Estimated by a model fitted to DFT

Within estimated r²SCAN, Co interstitial migration in polar orthorhombic hafnium(IV) oxide in Pca2₁ (q = +2) is found to have a migration barrier of 2.73 eV.

A Co–Na defect pair (Coᵢ–Na_Al) in θ-aluminum(III) oxide in C2/m was studied in surrogate HSE06, where its E_bind ((Na_Al–Coᵢ)⁻¹ from Na_Al⁻² + Coᵢ⁺¹, energy cost of separating the pair) equals 1.57 eV.

Within ML-predicted HSE06, Cl interstitial migration in rock-salt magnesium monoxide in Fm3̄m (q = -1) is found to have a migration barrier of 1.44 eV.

Within surrogate HSE06, a vacancy–Be defect pair (VHf–BeHf) in hafnium zirconate in Pc (long-range-ordered alloy) (remark: shallow levels aren't counted) is found to have a (0/-1) level's depth below the conduction band minimum of 4.09 eV.

Within ML-estimated HSE06, a H–P defect pair (Hᵢ–P_O) in hexagonal lanthanum sesquioxide in P3̄m1 (remark: shallow levels aren't counted) is found to have a (0/-2) level's depth below the conduction band minimum of 1.44 eV.

A Mn–La defect pair (MnSi–LaHf) in zircon-type hafnium(IV) silicate was studied in ML-HSE06, where its E_bind ((La_Hf–Mn_Si)⁺¹ from La_Hf⁻¹ + Mn_Si⁺², energy cost of separating the pair) equals 0.92 eV.

A H–Si defect pair (Hᵢ–Si_O) in zincite (zinc monoxide) was studied in ML-predicted HSE06, where its E_bind ((Si_O–Hᵢ)⁺³ from Si_O⁺² + Hᵢ⁺¹, energy cost of separating the pair) equals -0.43 eV.

A Cu–Ge defect pair (Cuᵢ–Ge_Ga) in CuAu-I ordered InGaAs₂ (long-range-ordered alloy) was studied in ML-predicted HSE06, where its E_bind (neutral pair from neutral constituents, energy cost of separating the pair) equals -0.3 eV.

Within surrogate HSE06, a N–Mg defect pair (Nᵢ–Mg_Zn) in zinc-blende ZnTe is found to have an E_bind (Fermi energy at the conduction band edge, energy cost of separating the pair) of 0.25 eV.

Within surrogate HSE06, an O–Cr defect pair (Oᵢ–Crᵢ) in beta-gallium sesquioxide in C2/m (remark: shallow levels aren't counted) is found to have a (+3/+2) level relative to the valence band maximum of 1.03 eV.

Zr on Ga's site next to interstitial Cr in zinc-blende GaAs in F-43m was studied in estimated HSE06, where its E_bind ((Zr_Ga–Crᵢ)⁺² from Zr_Ga⁺¹ + Crᵢ⁺¹, energy cost of separating the pair) equals -0.1 eV.

C on O's site next to interstitial K in bixbyite In2O3 in Ia-3 was studied in estimated HSE06 (remark: shallow levels aren't counted), where its (+5/+3) level relative to the valence band maximum equals 1.89 eV.

Within ML-estimated r²SCAN, diffusion of the F_Si-V_Si complex in 3C-carborundum in F4̄3m (q = -2) is found to have a migration barrier of 5.37 eV.

Within ML-HSE06, a N–Bi defect pair (NC–BiC) in diamond (carbon) is found to have an E_bind ((Bi_C–N_C)⁺¹ from Bi_C⁺¹ + N_C⁰, energy cost of separating the pair) of 1.89 eV.

A Fe–S defect pair (Feᵢ–S_Ge) in diamond-cubic germanium was studied in estimated HSE06 (remark: shallow levels aren't counted), where its (+1/0) level relative to the valence band maximum equals 0.51 eV.

Within surrogate HSE06, a F–S defect pair (Fᵢ–S_O) in baddeleyite (zirconium(IV) oxide) is found to have an E_bind (Fermi level at the host's own trapped hole's level, energy cost of separating the pair) of 1.25 eV.

Ge interstitial migration in orthorhombic yttrium(III) fluoride in Pnma (q = -2) was studied in ML-predicted HSE06, where its migration barrier equals 0.94 eV.

Within ML-estimated HSE06, Mn interstitial migration in cuprite red copper oxide in Pn3̄m (q = +1) is found to have a migration barrier of 0.34 eV.

Within ML-predicted HSE06, a Fe–In defect pair (Feᵢ–In_Ge) in rutile germanium(IV) oxide in P4₂/mnm is found to have an E_bind ((In_Ge–Feᵢ)⁰ from In_Ge⁻¹ + Feᵢ⁺¹, energy cost of separating the pair) of 0.59 eV.

A H–I defect pair (Hᵢ–I_Sb) in zinc-blende gallium(III) antimonide in F4̄3m was studied in ML-HSE06, where its E_bind (neutral pair from neutral constituents, energy cost of separating the pair) equals 1.36 eV.

Se migration by the vacancy mechanism in Sc2O3 in Ia-3 (bixbyite, on O's site, paired with a vacancy of O, charge -2) was studied in ML-predicted r²SCAN, where its migration barrier equals 3.45 eV.

Within surrogate HSE06, a F–Cl defect pair (FO–ClN) in sinoite (disilicon dinitride oxide) is found to have an E_bind (neutral pair from neutral constituents, energy cost of separating the pair) of 1.67 eV.

Within surrogate r²SCAN, Ba migration by the vacancy mechanism in AlN in P63mc (wurtzite, on Al's site, paired with a vacancy of Al, charge -4) is found to have a migration barrier of 3.06 eV.

Within ML-estimated HSE06, a Li–As defect pair (LiCa–AsF) in fluorite calcium difluoride (remark: shallow levels aren't counted) is found to have a (-2/-3) level's depth below the conduction band minimum of 2.87 eV.